Task: estimate the ML-r²SCAN+rVV10 result for La₅P₄F₂ [No. 164].
Answer: estimated band gap 0.00 eV